A fitted model's guesses for real and hypothetical materials (not first-principles results).

[ML-r2SCAN] HgSb3Au9 [P-42m, No. 111]: density of states at the Fermi level = 0.307 per eV per atom
[ML-r2SCAN] CoZnIr2 [Cm, No. 8]: density of states at the Fermi level = 0.581 per eV per atom